# Estimates from a network trained on simulations for known or invented materials

## (110)-oriented tetragonal Ga$_2$TeS$_4$ surface (#87), from the bulk band edges
ML-HSE06 results
valence band maximum below the vacuum level: 5.86 eV

## SrRh2Ge4S6 (Pbca), (001) surface, from the bulk band edges
ML-HSE06 results
valence band maximum below the vacuum level: 5.55 eV

## (30$\bar{3}$1)-oriented hexagonal WMoS$_4$ surface (#187), from the bulk band edges
ML-HSE06 results
valence band maximum below the vacuum level: 5.45 eV

## (001)-oriented tetragonal tristrontium tungstate surface (#88), from the bulk band edges
ML-r2SCAN+U results
valence band maximum below the vacuum level: 4.73 eV

## (11$\bar{1}$)-oriented monoclinic SrSnGeO$_5$ surface (#15), from the bulk band edges
ML-r2SCAN results
valence band maximum below the vacuum level: 6.83 eV

## (110)-oriented double perovskite Sr$_2$AlSbO$_6$ surface, from the bulk band edges
ML-r2SCAN results
valence band maximum below the vacuum level: 6.97 eV

## Ni2Bi4Te3MoO18 (P21/c), (011) surface, from the bulk band edges
ML-r2SCAN+U results
valence band maximum below the vacuum level: 6.01 eV

## (001)-oriented triclinic CZrO$_4$ surface (#2), from the bulk band edges
ML-r2SCAN results
valence band maximum below the vacuum level: 8.25 eV

## ScTaF8 (P21), (001) surface, from the bulk band edges
ML-HSE06 results
valence band maximum below the vacuum level: 12.06 eV

## (10$\bar{1}$0)-oriented hexagonal ZnGe$_3$Te$_6$As$_3$P surface (#186), from the bulk band edges
ML-r2SCAN results
valence band maximum below the vacuum level: 4.73 eV

## (100)-oriented orthorhombic ScMoSbO$_6$ surface (#61), from the bulk band edges
ML-HSE06 results
valence band maximum below the vacuum level: 7.68 eV

## (0001)-oriented trigonal LaInWO$_6$ surface (#149), from the bulk band edges
ML-r2SCAN results
valence band maximum below the vacuum level: 5.45 eV

## Fe2Se3 (Pbcn), (010) surface, from the bulk band edges
ML-r2SCAN+U results
valence band maximum below the vacuum level: 5.60 eV

## (110)-oriented cubic BaSrAgSb surface (#216), from the bulk band edges
ML-HSE06 results
valence band maximum below the vacuum level: 2.94 eV

## In2Si2O7 (Pnma), (100) surface, from the bulk band edges
ML-r2SCAN results
valence band maximum below the vacuum level: 8.42 eV

## SrGa2As2 (P2/m), (001) surface, from the bulk band edges
ML-r2SCAN+rVV10 results
valence band maximum below the vacuum level: 3.55 eV

## (110)-oriented orthorhombic germanium disulfide surface (#72), from the bulk band edges
ML-r2SCAN+rVV10 results
valence band maximum below the vacuum level: 6.50 eV

## (11$\bar{1}$)-oriented monoclinic ferric oxide surface (#14), from the bulk band edges
ML-HSE06 results
valence band maximum below the vacuum level: 7.59 eV

## (100)-oriented orthorhombic MgV$_2$(BO$_3$)$_2$ surface (#58), from the bulk band edges
ML-r2SCAN+U results
valence band maximum below the vacuum level: 3.61 eV

## (11$\bar{3}$)-oriented monoclinic Ba$_3$Al$_2$Se$_6$ surface (#15), from the bulk band edges
ML-r2SCAN+rVV10 results
valence band maximum below the vacuum level: 5.06 eV

## Ba8Zr3Ta4O24 (R-3m), (0001) surface, from the bulk band edges
ML-r2SCAN results
valence band maximum below the vacuum level: 4.99 eV

## CuGeO3 (R-3), (0001) surface, from the bulk band edges
ML-r2SCAN results
valence band maximum below the vacuum level: 6.42 eV

## (110)-oriented cubic Ba$_2$LuUO$_6$ surface (#225), from the bulk band edges
ML-HSE06 results
valence band maximum below the vacuum level: 5.58 eV

## (10$\bar{1}$4)-oriented rhombohedral strontium orthotellurate surface (#148), from the bulk band edges
ML-r2SCAN results
valence band maximum below the vacuum level: 5.08 eV